Surrogate-model predictions for real and hypothetical materials (not simulated directly).

TaS2 (0001) deposited on WP2 (010) by ML-r2SCAN+rVV10 (remark: this method failed a lab check) -> interface separation energy 0.46 J m⁻²
Fm-3m GeTe(111) on Pm-3m KZnF3(100) by ML-r2SCAN+rVV10 (remark: this method failed a lab check) -> interface separation energy 0.39 J m⁻²
WSi2 (001) deposited on ZrSiSe (001) by ML-r2SCAN+rVV10 (remark: this method failed a lab check) -> interface separation energy 0.77 J m⁻²
SrTiO3 (110) deposited on ZnGa2S4 (100) by ML-r2SCAN+rVV10 (remark: this method failed a lab check) -> interface separation energy 0.56 J m⁻²
NaYS2 (10-14) deposited on Rh (100) by ML-r2SCAN+rVV10 (remark: this method failed a lab check) -> interface separation energy 2.10 J m⁻²
PbS (100) deposited on Sr4As2O (001) by ML-r2SCAN+rVV10 (remark: this method failed a lab check) -> interface separation energy 0.81 J m⁻²
cubic GeTe (110) deposited on La2TiO5 (100) by ML-r2SCAN+rVV10 (remark: this method failed a lab check) -> interface separation energy 0.89 J m⁻²
AlTi4N3 (0001) deposited on perovskite CaSnO3 (010) by ML-r2SCAN+rVV10 (remark: this method failed a lab check) -> interface separation energy 4.62 J m⁻²
Fm-3m MgSe(100) on Fd-3m C(100) by ML-r2SCAN+rVV10 (remark: this method failed a lab check) -> interface separation energy 1.52 J m⁻²
HfS2 (0001) deposited on SmSI (0001) by ML-r2SCAN+rVV10 (remark: this method failed a lab check) -> interface separation energy 0.20 J m⁻²
Ir3Si4 (100) deposited on Fe2O3 (01-12) by ML-r2SCAN+rVV10 (remark: this method failed a lab check) -> interface separation energy 2.64 J m⁻²
Sn (110) deposited on AlInN2 (010) [wurtzite (10-10)] by ML-r2SCAN+rVV10 (remark: this method failed a lab check) -> interface separation energy 1.77 J m⁻²
BaPd (010) deposited on Gd3BiO3 (100) by ML-r2SCAN+rVV10 (remark: this method failed a lab check) -> interface separation energy 0.90 J m⁻²
LuPO4 (110) deposited on PtF4 (100), fit 2 by ML-r2SCAN+rVV10 (remark: this method failed a lab check) -> interface separation energy 0.99 J m⁻²
I-43d Th3Sb4(110) on Cc Cu2GeSe3(010) by ML-r2SCAN+rVV10 (remark: this method failed a lab check) -> interface separation energy 1.26 J m⁻²
Fm-3m Ag(111) on R-3m RbYS2(0001) by ML-r2SCAN+rVV10 (remark: this method failed a lab check) -> interface separation energy 0.29 J m⁻²
ZrN (100) deposited on rhombohedral LaAlO3 (10-14) by ML-r2SCAN+rVV10 (remark: this method failed a lab check) -> interface separation energy 1.54 J m⁻²
Bi2S3 (100) deposited on LaNi2 (100) by ML-r2SCAN+rVV10 (remark: this method failed a lab check) -> interface separation energy 2.45 J m⁻²
I41/amd YPO4(110) on P-3m1 Sm2O2S(01-11) by ML-r2SCAN+rVV10 (remark: this method failed a lab check) -> interface separation energy 0.88 J m⁻²
CoSi (110) deposited on TaRu (101) by ML-r2SCAN+rVV10 (remark: this method failed a lab check) -> interface separation energy 4.07 J m⁻²
KDyS2 (0001) deposited on Te2SO7 (010) by ML-r2SCAN+rVV10 (remark: this method failed a lab check) -> interface separation energy 0.26 J m⁻²
NdSe2 (100) deposited on HfS3 (001) by ML-r2SCAN+rVV10 (remark: this method failed a lab check) -> interface separation energy 0.27 J m⁻²
P-3m1 MgCl2(0001) on F-43m BeSe(111)A by ML-r2SCAN+rVV10 (remark: this method failed a lab check) -> interface separation energy 0.23 J m⁻²
LaPb3 (100) deposited on Ru (10-10) by ML-r2SCAN+rVV10 (remark: this method failed a lab check) -> interface separation energy 3.15 J m⁻²